Output of a DFT surrogate for real and hypothetical materials (not calculations)

compound, space group, theory, remark, result
interface of In₀.₄₃₇₅Al₀.₅₆₂₅As₀.₃₇₅Sb₀.₆₂₅ with InₓAl₁₋ₓAs (x = 0.9375) on AlAs₀.₁₈₇₅Sb₀.₈₁₂₅(001), -, ML-HSE06 + spin-orbit coupling, this method failed a lab check, conduction band lineup (In₀.₉₃₇₅Al₀.₀₆₂₅As measured from In₀.₄₃₇₅Al₀.₅₆₂₅As₀.₃₇₅Sb₀.₆₂₅) -0.98 eV
iodine in copper at 850 K, -, ML-r2SCAN, -, grain boundary segregation free energy -1.26 eV
Ba₄SrAu₄(021) surface, C2/m, ML-r2SCAN, -, surface energy σ 0.40 J/m^2
trigonal SrZn₂P₂(101̄1)/cubic Si(100), -, ML-r²SCAN+rVV10, this method failed a lab check, work of separation 1.12 J/m^2